LaGaO3 (R-3c), La migration by the vacancy mechanism, charge: 3, path: the easiest | ML-r2SCAN on a learned potential's paths | migration energy barrier: 3.82 eV
ordered Al0.5Ga0.5Cu4Ge (Cm) | ML-r2SCAN | bulk modulus: 132 GPa
In (101) on top of calcite-structured CaCO3 (10−14) | ML-r2SCAN+rVV10 (remark: this method failed a lab check) | W_sep: 0.37 J m⁻²
Nb2InB (R-3m), (0001) surface | ML-PBEsol | E_surf: 1.79 J m⁻²